Q: What does ML-r2SCAN meta-GGA give for a neutral Nb vacancy (V_Nb) in Ta2Nb2Mn (No. 139) (Nb-rich chemical potentials)?
A: The ΔE_f is 2.95 eV.

Q: What does ML-r²SCAN+rVV10 give for a neutral O vacancy (V_O) in C11H7ClO3 (No. 5) (O-rich chemical potentials)?
A: The ΔE_f is 2.57 eV.

Task: estimate the ML-r2SCAN meta-GGA result for a neutral S vacancy (V_S) in BaBe3ZnCd3S8 (No. 15) (S-rich chemical potentials).
Answer: ΔE_f 2.81 eV

Q: What does ML-r2SCAN meta-GGA give for a neutral Mo vacancy (V_Mo) in Hf5MoN6 (No. 12) (Mo-rich chemical potentials)?
A: The ΔE_f is -0.27 eV.

Task: estimate the ML-r2SCAN meta-GGA result for a neutral O vacancy (V_O) in Ni2InSbO6 (No. 146) (O-rich chemical potentials).
Answer: ΔE_f 3.81 eV

Q: What does ML-r2SCAN meta-GGA give for a neutral N vacancy in Cs4TcWSe2N4 (P-3m1) (N-rich)?
A: The ΔE_f is 2.88 eV.

Q: What does ML-r2SCAN meta-GGA give for a neutral N vacancy (V_N) in Sc7InWN10 (No. 2) (N-rich chemical potentials)?
A: The ΔE_f is 1.99 eV.

Task: estimate the ML-r2SCAN meta-GGA result for a neutral S vacancy in Nd2ZnS4 (C2/m) (S-rich).
Answer: ΔE_f 3.42 eV

Task: estimate the ML-r2SCAN meta-GGA result for a neutral As vacancy (V_As) in ZnSiAs2 (No. 5) (As-rich chemical potentials).
Answer: ΔE_f 2.93 eV

Task: estimate the ML-r2SCAN meta-GGA result for a neutral O vacancy (Vac_O) in MgNb2V2O8 (No. 5) (O-rich chemical potentials).
Answer: ΔE_f 5.78 eV

Task: estimate the ML-r2SCAN meta-GGA result for a neutral Ba vacancy in Ba4Al4Ag4Sn3Ir (R-3m) (Ba-rich).
Answer: ΔE_f 2.76 eV

Task: estimate the ML-HSE06 hybrid DFT result for a neutral S vacancy in Mg4Sc2Al2Co6S19 (I4/m) (S-rich).
Answer: ΔE_f 2.75 eV

Task: estimate the ML-r2SCAN meta-GGA result for a neutral Se vacancy (V_Se) in Ag2CdSiSeS3 (No. 8) (Se-rich chemical potentials).
Answer: ΔE_f 2.19 eV

Q: What does ML-r²SCAN+rVV10 give for a neutral Na vacancy (V_Na) in Na2SnSe3 (No. 36) (Na-rich chemical potentials)?
A: The ΔE_f is 3.24 eV.

Q: What does ML-r²SCAN+U give for a neutral O vacancy (V_O) in Zn2CoTeO6 (No. 15) (O-rich chemical potentials)?
A: The ΔE_f is 2.93 eV.

Task: estimate the ML-r2SCAN meta-GGA result for a neutral F vacancy in Cs2TlInF6 (Fm-3m) (F-rich).
Answer: ΔE_f 5.16 eV

Q: What does ML-r2SCAN meta-GGA give for a neutral Se vacancy (V_Se) in CeScTe2Se2 (No. 129) (Se-rich chemical potentials)?
A: The ΔE_f is 1.86 eV.

Q: What does ML-r2SCAN meta-GGA give for a neutral Cu vacancy (V_Cu) in Cu2NbTi (No. 164) (Cu-rich chemical potentials)?
A: The ΔE_f is 1.31 eV.

Task: estimate the ML-r2SCAN meta-GGA result for a neutral O vacancy in BaO (R3m) (O-rich).
Answer: ΔE_f 6.04 eV

Q: What does ML-r2SCAN meta-GGA give for a neutral O vacancy (V_O) in BaCu2O4 (No. 62) (O-rich chemical potentials)?
A: The ΔE_f is 1.22 eV.

Q: What does ML-r2SCAN meta-GGA give for a neutral Mn vacancy (V_Mn) in MnCo (No. 67) (Mn-rich chemical potentials)?
A: The ΔE_f is 2.03 eV.

Q: What does ML-r2SCAN meta-GGA give for a neutral O vacancy (V_O) in NaTa4O8 (No. 8) (O-rich chemical potentials)?
A: The ΔE_f is 5.91 eV.

Q: What does ML-r2SCAN meta-GGA give for a neutral La vacancy in La2MoGe2 (C2/m) (La-rich)?
A: The ΔE_f is 3.14 eV.

Task: estimate the ML-r2SCAN meta-GGA result for a neutral N vacancy (V_N) in Ho3Ru4B4N3 (No. 139) (N-rich chemical potentials).
Answer: ΔE_f 2.58 eV